Estimated by a model fitted to DFT

Calculations on a HfS$_3$(001) (P2$_1$/m)/RbTbS$_2$(10$\bar{1}$4) (R$\bar{3}$m) stack with estimated r2SCAN+rVV10 yield a work per unit area to separate the interface into two free surfaces of 0.3 J m-2.

Calculations on a CaO(100) (Fm$\bar{3}$m)/LiCl(100) (Fm$\bar{3}$m) stack with estimated r2SCAN+rVV10 yield a work per unit area to separate the interface into two free surfaces of 0.4 J m-2.